# Neural-network predictions for known or invented materials (not calculations)

We ran ML-r²SCAN on hexagonal TbPt2Al in P63/mmc, no. 194 and found that its reflectivity at 550 nm is 49 %.
When tetragonal V2Co2Pt in P4/mbm, no. 127 is calculated with ML-r²SCAN, the reflectivity at 550 nm is 63 %.